Estimated by a model fitted to DFT

## film of monoclinic CoGe(110) on hexagonal Os(0001)
ML-estimated r2SCAN+rVV10 results
separation work: 4.6 J m-2

## R-3m Bi4Se3(0001) on I-42m Cu2ZnGeS4(110)
ML-estimated r2SCAN+rVV10 results
remark: this method failed a lab check: work of separation
separation work: 0.37 J m-2

## I4/mmm MoSi2(001) on Cmcm Fe3Al2Si4(021)
ML-estimated r2SCAN+rVV10 results
separation work: 3.12 J m-2

## film of tetragonal Hf<sub>3</sub>Te<sub>2</sub>(001) on hexagonal Hf<sub>5</sub>Si<sub>3</sub>(10-10)
ML-estimated r2SCAN+rVV10 results
separation work: 1.9 J m-2

## film of cubic YMg(110) on tetragonal Zr<sub>3</sub>Si(100)
ML-estimated r2SCAN+rVV10 results
separation work: 2.52 J m-2

## film of hexagonal Mo<sub>2</sub>GaC(0001) on tetragonal Cu<sub>2</sub>S(100)
ML-estimated r2SCAN+rVV10 results
remark: this method failed a lab check: work of separation
separation work: 2.6 J m-2

## film of cubic CoSi<sub>2</sub>(110) on cubic KHgF<sub>3</sub>(110)
ML-estimated r2SCAN+rVV10 results
remark: this method failed a lab check: work of separation
separation work: 1.89 J m-2

## film of orthorhombic Si<sub>2</sub>N<sub>2</sub>O(010) on hexagonal AlN(10-10)
ML-estimated r2SCAN+rVV10 results
separation work: 3.93 J m-2

## Fm-3m NbC(100) on P-6m2 WC(10-10)
ML-estimated r2SCAN+rVV10 results
separation work: 2.65 J m-2

## film of hexagonal Pm(0001) on cubic ZnS(111)A
ML-estimated r2SCAN+rVV10 results
remark: this method failed a lab check: work of separation
separation work: 2.05 J m-2

## Im-3m Li(100) on F-43m ScPtSb(100)
ML-estimated r2SCAN+rVV10 results
remark: this method failed a lab check: work of separation
separation work: 1.55 J m-2

## film of cubic Cu(111) on hexagonal ZrNi<sub>3</sub>(0001)
ML-estimated r2SCAN+rVV10 results
separation work: 3.69 J m-2

## film of cubic Ta(110) on hexagonal BaAgP(0001)
ML-estimated r2SCAN+rVV10 results
remark: this method failed a lab check: work of separation
separation work: 0.79 J m-2

## film of cubic LiGa(111) on orthorhombic Y<sub>3</sub>Ge<sub>4</sub>(001)
ML-estimated r2SCAN+rVV10 results
separation work: 1.54 J m-2

## interface between Pb(001) and FeB-structured TiSi(110)
ML-estimated r2SCAN+rVV10 results
remark: this method has passed no lab check, and failed one on pairs that react
ideal work of separation (W<sub>sep</sub>): 1.18 J m-2

## Fm-3m Ir(110) on Pmmn Ag3Sn(001)
ML-estimated r2SCAN+rVV10 results
separation work: 3.36 J m-2